Within ML-r2SCAN+D3, a-Ge₁₁Te₁₇S₇₂ (remark: a learned potential made the glass) is found to have a predicted gap without tail states of 1.74 eV.
the HfO₂–Re₃Pd interface was studied in ML-DFT-r2SCAN (remark: a learned potential made the glass; this method failed a lab check), where its effective work function equals 4.28 eV.
yttrium scandium oxide (YSc₂O₄) (Cmcm) was studied in ML-DFT-r2SCAN, where its resistivity at 300 K equals 56 μΩ cm.
P4/nmm LaOF(101) on P21/c BaO2H2(001) was studied in ML-r2SCAN+rVV10 with HSE06 band edges, where its valence offset (film less substrate) equals 0.14 eV.
platinum titanium oxide (Pt₂TiO₆) (P3̄1m) was studied in ML-r2SCAN, quasi-harmonic to first order, where its mean linear thermal expansion at 300 K by r2SCAN equals 5.3 10⁻⁶/K.
Within ML-r2SCAN+rVV10, cesium rubidium gold antimonide (CsRb₂Au₃Sb₂) (R3̄m) (remark: without LO-TO splitting) is found to have a highest zone-center phonon of 185 cm-1.
The (321) face of Zn₃As₂S₆ (I4̄3m) (from the bulk band edges) was studied in ML-DFT-r2SCAN, where its ionization potential equals 6.41 eV.
Within ML-DFT-r2SCAN, AgZn₃Li₂AsP₂O₁₂ (P1̄) is found to have an electron effective mass of 0.51 m_e.